formula	symmetry	theory	result
Hf₇Si₁₄Ni₃P₃₀	I4/mmm	ML-r2SCAN	plasma frequency 1.67 eV
FeNi2Cu	I4/mmm	ML-r2SCAN	plasma frequency 6.52 eV
ZnCu₂MgLa₂	Ibam	ML-r2SCAN	plasma frequency 3.44 eV
NbSe3	P21/m	ML-r2SCAN+rVV10	plasma frequency 2.59 eV
RhWTaTi	P4mm	ML-r2SCAN	plasma frequency 3.71 eV
TeMoWSe	Pmm2	ML-r2SCAN+rVV10	plasma frequency 2.18 eV
Ni₃Hf₂Si	R-3m	ML-r2SCAN	plasma frequency 4.00 eV
Sn₅Cr₂Hf₄	P2/m	ML-r2SCAN	plasma frequency 2.75 eV
In₆Y₁₁SrTe₂₀	P6₃mc	ML-r2SCAN+rVV10, from the Fermi surface	mean plasma frequency 1.04 eV
Sn₇FeGa₈Cd₂Ba₅	P-4m2	ML-r2SCAN	plasma frequency 2.96 eV
IrCo₃	Cmcm	ML-r2SCAN	plasma frequency 5.16 eV
Zr₂KS₆	P-42₁c	ML-r2SCAN+rVV10	plasma frequency 2.20 eV
AlGaRu₂	Fm-3m	ML-r2SCAN	plasma frequency 7.42 eV
Pt₂Pd₃Be₁₀	P4/mbm	ML-r2SCAN	plasma frequency 4.65 eV
Ir₅Bi₁₀Al₃Be₂La₅	I2₁2₁2₁	ML-r2SCAN	plasma frequency 2.18 eV
ZrPd5Pt6	Immm	ML-r2SCAN	plasma frequency 4.11 eV